ML estimates for materials that may not exist

Compound & Symmetry & Functional & Lowest photon energy with direct absorption coefficient α_dir ≥ 10 μm⁻¹ [eV] \\
\hline
Ga2 S1 Se2 & Immm & ML-r2SCAN shifted to the HSE06 gap & 3.33 \\
hexagonal dysprosia & - & ML-r2SCAN shifted to the HSE06 gap & 6.50 \\
Ca2 Mo2 O20 Se3 Sr3 & P2/c & ML-r2SCAN shifted to the HSE06 gap & 5.20 \\
Cd1 O6 Si1 Zn1 Zr1 & Pnma & ML-r2SCAN shifted to the HSE06 gap & 5.95 \\
As1 O3 Rb3 S1 & C2/c & ML-r2SCAN shifted to the HSE06 gap & 5.50 \\
cobalt(III) fluoride (CoF3) & I4_1/a & ML-r2SCAN+U shifted to the HSE06 gap & 4.20 \\
Na1 Nd1 O12 P4 & Pc & ML-r2SCAN shifted to the HSE06 gap & 8.67 \\
Cs4K2SbAs & P-6m2 & ML-r2SCAN+rVV10 shifted to the HSE06 gap & 1.60 \\
Al1 H6 K1 Rb2 & Fm-3m & ML-r2SCAN shifted to the HSE06 gap & 5.52 \\
Al1 B2 O6 Y1 & P2_12_12_1 & ML-r2SCAN+U shifted to the HSE06 gap & 7.95 \\
Ba1 I4 Mn1 & C2/m & ML-r2SCAN shifted to the HSE06 gap+SOC & 4.47 \\
Lu2 N5 V2 & P1 & ML-r2SCAN shifted to the HSE06 gap & 1.72 \\